Estimates, from a fitted model

# ML-estimated polycrystalline bulk modulus [GPa]; ML-estimated modulus of rigidity [GPa]
Os4Sb12Y is 110 57
Cs₃MnSe₃ is 15.9 6.9
CsO₃ is 15.9 6.2
Zr₃.₅Hf₀.₅N₂O₅ is 208 109
CaNiAsF is 78 34.1
Lu₇Se is 55 32.0
BNbZrLi is 90 45.6
Ir₀.₃Rh₀.₇ is 295 176
MnTe₂O₆ is 72 41.0
Cs₃K₂Re₅O₂₀ is 18.6 9.4
Ge₀.₇₆Sn₀.₁₉Se is 33.4 15.8
SrBrI is 25.4 11.6
NiIr is 275 131
Mo₅P₄ is 208 123
Fe₀.₂Co₀.₈ is 174 76
cubic Nb₀.₉₉Ti₀.₀₁FeSb [F4̄3m, no. 216] is 158 87
Zr3Ru3C is 203 75
Fe0.23Zr0.4H3.77 is 28.5 21.3
Na₆Fe₂Ge₄SeO₁₆ is 70 29.2
K2La2Co3Pt3O10 is 111 50
trigonal Mn₂SiS₆ [P3̄m1, no. 164] is 49.0 30.5
trigonal Ba(HS)₂ [P3̄m1, no. 164] is 19.9 10.0
MnCo₃Ga₂ is 170 78
Cs₂K₂TiSBr₁₂ is 11.8 5.7